Machine-learning estimates, not calculations

Q: What does ML-predicted r2SCAN+rVV10 give for CoGe2 (110) [Cmce] on a Cs2GeF6 (111) [Fm-3m] substrate (remark: this method failed a lab check: work of separation)?
A: The work of separation is 0.4 J/m².

Q: What does ML-predicted r2SCAN+rVV10 give for CsPbF3 (100) [Pm-3m] on a CdS (10-10) [P63mc] substrate?
A: The work of separation is 0.49 J/m².

Task: estimate the ML-predicted r2SCAN+rVV10 result for MoO2 (101) [P42/mnm] on a MgMoN2 (0001) [P63/mmc] substrate (remark: this method failed a lab check: work of separation).
Answer: work of separation 2.84 J/m²

Q: What does ML-predicted r2SCAN+rVV10 give for As (0001) [R-3m] on a GaN (10-10) [P63mc] substrate (remark: this method failed a lab check: work of separation)?
A: The work of separation is 0.75 J/m².

Q: What does ML-predicted r2SCAN+rVV10 give for ZrO2 (100) [P42/nmc] on a Na2PtO2 (001) [Immm] substrate?
A: The work of separation is 1.17 J/m².

Q: What does ML-predicted r2SCAN+rVV10 give for Rb2PtS2 (011) [Immm] on a ZnO (10-10) [P63mc] substrate?
A: The work of separation is 0.68 J/m².

Q: What does ML-predicted r2SCAN+rVV10 give for NbIr3 (100) [Pm-3m] on a FeAl3Si2 (001) [Pbcn] substrate?
A: The work of separation is 5.45 J/m².

Q: What does ML-predicted r2SCAN+rVV10 give for Mo2N (101) [I41/amd] on an YMg (100) [Pm-3m] substrate?
A: The work of separation is 3.4 J/m².

Q: What does ML-predicted r2SCAN+rVV10 give for P-3m1 Ba3MgNb2O9(11-20) on Pnma SrGd2O4(001)?
A: The work of separation is 2.09 J/m².

Q: What does ML-predicted r2SCAN+rVV10 give for WC (10-11) [P-6m2] on a CoSn2 (100) [I4/mcm] substrate?
A: The work of separation is 2.55 J/m².

Q: What does ML-predicted r2SCAN+rVV10 give for Nb2GaC (10-10) [P63/mmc] on a CdTe (100) [F-43m] substrate (remark: this method failed a lab check: work of separation)?
A: The work of separation is 0.92 J/m².

Q: What does ML-predicted r2SCAN+rVV10 give for CaTi2O4 (001) [Cmcm] on a VTc (100) [Pm-3m] substrate?
A: The work of separation is 3.12 J/m².

Task: estimate the ML-predicted r2SCAN+rVV10 result for In (101) [I4/mmm] on a CoSi (111) [P213] substrate.
Answer: work of separation 2.58 J/m²

Task: estimate the ML-predicted r2SCAN+rVV10 result for Fm-3m Cs2GeF6(111) on R3m MoS2(0001).
Answer: work of separation 0.19 J/m²

Q: What does ML-predicted r2SCAN+rVV10 give for Pmn21 Ag3AsS4(010) on I41/a CaWO4(112)?
A: The work of separation is 0.52 J/m².

Q: What does ML-predicted r2SCAN+rVV10 give for Ca (110) [Fm-3m] on a Dy2O2Te (103) [I4/mmm] substrate (remark: this method failed a lab check: work of separation)?
A: The work of separation is 1.41 J/m².